In2(N2H6)F8·2H2O (P-1) | ML-HSE06 | estimated band gap: 7.13 eV
RbAg2VSeS3 (P1) | ML-G0W0 with spin-orbit coupling | estimated band gap: 1.78 eV
Cs15Zr8ClO24 (P1) | ML-GW (G₀W₀@r²SCAN) | estimated band gap: 5.25 eV
Mg2AsGa2Sn2 (Immm) | ML-HSE06 | estimated band gap: 0.00 eV
SmEr3Ti4O14 (Pmm2) | ML-HSE06 (remark: 4f levels left out) | estimated band gap: 4.49 eV
In3Ga9Sb4As8 (Pmma) | ML-HSE06 | estimated band gap: 0.57 eV
NaIrS2 (P-3m1) | ML-HSE06 | estimated band gap: 2.18 eV
Cs4(CN)I3 (P-1) | ML-HSE06 | estimated band gap: 5.07 eV
CdC2S2O6F6 (R-3) | ML-HSE06+D3 | estimated band gap: 7.40 eV
TiMnIrGe (F-43m) | ML-HSE06 | estimated band gap: 1.19 eV
Rb3BiO3 (I-43m) | ML-HSE06+D3 | estimated band gap: 4.14 eV
Pu2O2S (P-3m1) | ML-HSE06 | estimated band gap: 1.80 eV
MgPt8Ga2 (P-1) | ML-HSE06 | estimated band gap: 0.00 eV
Bi10H16C10NO2 (P-1) | ML-HSE06 | estimated band gap: 0.29 eV
Ca12Y14O33 (I-4) | ML-GW (G₀W₀@r²SCAN) | estimated band gap: 5.83 eV
YSc7Sb24S48 (Cm) | ML-HSE06+D3 | estimated band gap: 1.86 eV